Machine-learning estimates, not calculations

formula, space group, case, theory, result
β-silicon nitride, -, Ga_N–H_i pair, surrogate HSE06 hybrid DFT, "pair binding energy (Fermi level at the conduction band minimum, positive = bound) -0.44 eV"
α-quartz silica, "P3221, trigonal", F_O–Be_i pair, ML-predicted HSE06 hybrid DFT, "pair binding energy (Fermi level at the conduction band minimum, positive = bound) 0.7 eV"
alpha-alumina, -, Li_Al–W_Al pair, ML-predicted HSE06 hybrid DFT, "pair binding energy ((Li_Al–W_Al)[2-] from Li_Al[2-] + W_Al[0], positive = bound) 0.18 eV"
α-germanium, -, Cr_i–F_i pair, ML-predicted HSE06 hybrid DFT, "pair binding energy ((Cr_i–F_i)[0] from Cr_i[1+] + F_i[1-], positive = bound) 0.68 eV"
monoclinic hafnium oxide, -, P_Hf–Cu_i pair, ML-predicted HSE06 hybrid DFT, "pair binding energy ((P_Hf–Cu_i)[2+] from P_Hf[1+] + Cu_i[1+], positive = bound) 0.74 eV"
tungstenite (tungsten disulfide), "P63/mmc, hexagonal", Ta_W–Ni_i pair, surrogate HSE06 hybrid DFT, "pair binding energy (neutral pair from neutral constituents, positive = bound) 1.25 eV"
zincblende gallium phosphide, -, O_P–Cr_i pair, estimated HSE06 hybrid DFT, "pair binding energy (neutral pair from neutral constituents, positive = bound) 1.22 eV"
zincblende boron nitride, -, Mo_B–Cu_i pair, ML-HSE06 hybrid DFT, "pair binding energy (neutral pair from neutral constituents, positive = bound) 2.34 eV"
monoclinic ZrO2, P21/c, Hf on Zr's site next to S on O's site, estimated HSE06 hybrid DFT, "pair binding energy ((Hf_Zr–S_O)[1-] from Hf_Zr[0] + S_O[1-], positive = bound) 0.06 eV"
wurtzite gallium nitride, -, Li interstitial defect paired with a vanadium interstitial defect, ML-estimated HSE06 hybrid DFT, "pair binding energy ((Li_i–vanadium_i)[3+] from Li_i[1+] + vanadium_i[2+], positive = bound) -0.66 eV"
monoclinic gallium oxide, -, I_O–Li_Ga pair, estimated HSE06 hybrid DFT, "pair binding energy ((I_O–Li_Ga)[4+] from I_O[3+] + Li_Ga[1+], positive = bound) 4.25 eV"
cubic diamond (carbon), -, P_C–Ni_i pair, estimated HSE06 hybrid DFT, "pair binding energy ((P_C–Ni_i)[2+] from P_C[1+] + Ni_i[1+], positive = bound) -1.39 eV"
zinc-blende SiGe, F-43m, "Sb on Ge's site next to interstitial K, an ordered alloy", ML-estimated HSE06 hybrid DFT, "pair binding energy ((Sb_Ge–K_i)[2+] from Sb_Ge[1+] + K_i[1+], positive = bound) -0.28 eV"
rutile tin dioxide, -, Be_Sn–Mo_Sn pair, estimated HSE06 hybrid DFT, "pair binding energy (Fermi level in the middle of the gap, positive = bound) 2.22 eV"
beta-silicon carbide, -, As_Si–O_C pair, ML-predicted HSE06 hybrid DFT, "pair binding energy (neutral pair from neutral constituents, positive = bound) 1.73 eV"
rhombohedral lanthanum aluminate, -, Ba_La–Ge_Al pair, estimated HSE06 hybrid DFT, "pair binding energy ((Ba_La–Ge_Al)[1+] from Ba_La[0] + Ge_Al[1+], positive = bound) 0.03 eV"